Surrogate-model predictions

* rhombohedral CuGaO$_2$(01$\bar{1}$2)/tetragonal AgIn$_5$Se$_8$(001): ML-estimated r2SCAN+rVV10 work of separation 0.42 J/m²
* interface between La(001) and LiTaO$_3$(10$\bar{1}$0) (lithium niobate structure): ML-estimated r2SCAN+rVV10 (remark: this method failed a lab check: a work of adhesion's change between two substrates) work of separation 1.54 J/m²
* cubic Pd$_{16}$S$_7$(110)/cubic LuIr$_2$(110): ML-estimated r2SCAN+rVV10 work of separation 3.6 J/m²
* cubic ZrB$_{12}$(110)/cubic CsH(110): ML-estimated r2SCAN+rVV10 (remark: this method failed a lab check: work of separation) work of separation 0.97 J/m²